Task: estimate the ML-r²SCAN+rVV10 result for Ta₂AuCuSe₅ in R3̄.
Answer: volume 21.7 Å³/atom